In place of calculations or measurements, all entries below give a machine-learned model's estimate of what the named method would yield. Some random noise has been added.

This section concerns the Mo/Ge(001) heterointerface hosting the Cu_i defect (remark: an idealized interface), whose bulk-to-interface transfer energy (dopant energy at the best interface site minus that in the semiconductor) in surrogate r2SCAN is about -1.4 eV.
For an overlayer of NiAl(110) on VB(101) (CrB structure) with 1.3e15 atoms/cm² of P at the buried interface (remark: not checked against measurements), the work of separation at the surrogate r2SCAN level of theory is 0.7 J/m².
Q: What is the surrogate HSE06 neutral-pair binding energy (positive when the pair is more stable than its separate neutral parts) for Sc at a site normally held by Si immediately neighbouring the Sn-on-Si substitution in Si (Fd-3m)? A: about 0.4 eV.
The value we adopt for the surrogate r2SCAN relaxed separation work of NiGe(011) (MnP structure) coated with Sb(0001), with Cr impurities at 1.3e15 cm⁻² at the boundary (remark: not checked against measurements) is about 1.6 J/m².
